Neural-network predictions for known or invented materials (not simulated directly).

Q: What does ML-DFT (r2SCAN) give for Sr₂Al₃O₆Cl (C2/c, no. 15)?
A: The bulk modulus is 84 GPa.

Task: estimate the ML-r²SCAN+rVV10 result for 1L Sb₂Te₃ on a ZrSiTe electrode.
Answer: unrelaxed work of separation 0.3 J/m²

Q: What does ML-r²SCAN+rVV10 with HSE06 band edges give for the orthorhombic NbB(010)/cubic Ge(111) contact (remark: this method failed a lab check)?
A: The electron barrier is 0.6 eV.

Task: estimate the ML-DFT (r2SCAN) result for melt-quenched amorphous Si₀.₇₄Sr₀.₁₇Ti₀.₀₉O₁.₆₄₄N₀.₁₂₄ (remark: a learned potential made the glass).
Answer: formation energy -2.9 eV/atom

Q: What does ML-r²SCAN with hybrid band edges give for a film of a-Hf₂Ta₂O₉ on 1L MoTe₂ (remark: a learned potential made the glass; this method failed a lab check)?
A: The electron barrier is 1.0 eV.

Task: estimate the ML-r²SCAN+U and HSE06 result for Fe₃O₂F₄ (Pm, no. 6).
Answer: electronic permittivity 3.8

Q: What does ML-r²SCAN with HSE06 band edges give for interstitial O in Ca3Ge2O7 (Cmc21) (in the growth that favours it most) (remark: further charges may be stable)?
A: The formation energy with Fermi level in mid gap is 2.5 eV.

Task: estimate the ML-DFT (r2SCAN) result for Hf3Ge2 on AlN(0001).
Answer: interface energy 2.1 J/m²

Q: What does ML-DFT (r2SCAN) give for H in Au at 650 K?
A: The free energy of segregation to grain boundaries is -0.1 eV.

Q: What does ML-DFT (r2SCAN) give for PtAlGe (F4̄3m, no. 216)?
A: The estimated band gap is 0.0 eV.

Task: estimate the ML-r²SCAN, from the Fermi surface result for Al₅BeS₄ (I4/m, no. 87).
Answer: mean plasma frequency 3.5 eV

Q: What does ML-hybrid DFT (HSE06) give for YAlO₃(100) (C2/m, no. 12) (from the bulk band edges)?
A: The ionization energy is 7.1 eV.